Estimates for ideal, clean interfaces

Calculations on Cmcm TiSi2(021) on Pnma MoGe2(001) with ML-estimated r2SCAN+rVV10 yield a work of separation of 3.1 J m⁻².
With ML-estimated r2SCAN+rVV10, we obtain for Fd-3m SrPd2(111) on Pm-3m YB6(111) a work of separation of 2.1 J m⁻².